Estimates, from a fitted model

For each compound: ML-estimated refractive index n; ML-estimated thermal conductivity [W/(m K)]
Cs1 F4 H4 O2 Rh1 | 1.56, 1.04
Br3 Fe1 K1 | 1.82, 0.87
Al1 Ba1 Eu2 F5 O3 (space group No. 14) | 1.70, 2.52
MnSbO0.4S1.6Br | 2.73, 0.91
Cr3 Fe2 O12 | 2.22, 3.92
NiPdF6 | 1.75, 3.88
Hf3CuAg6H2S11 | 2.69, 0.432
Cu2 K2 O11 Si4 (space group No. 2) | 1.59, 4.20
Ga1 O3 Sm1 | 2.07, 6.1
BCH2PO5 | 1.54, 3.16
K2NaVF6 | 1.42, 2.05
Br6 Cs5 Fe1 O13 V5 (space group No. 129) | 1.91, 1.22
Ba2 Ge1 O6 Pb1 | 2.16, 3.02
Cr1 Cs2 I2 O12 P1 (space group No. 14) | 1.81, 0.94
Al$_{0.87}$Ga$_{1.13}$O$_3$ | 1.86, 11.1
Ba0.64Sr0.36SnO3 | 2.02, 3.71
LiAl(TeO3)2 | 1.95, 1.83
Ag$_3$SeN$_{0.07}$Cl$_{0.93}$O$_3$ | 2.04, 0.435
As1 H4 N1 O3 | 1.59, 1.34
Br4 Ca1 H12 N2 O2 | 1.67, 1.05
Cl6 H8 Mn1 S2 | 1.67, 1.19
As1 Mn1 Na3 O7 Te1 | 1.72, 1.37
Be3 Ga2 O18 Si6 | 1.59, 8.8
F6 Pt1 Sr1 | 1.55, 1.12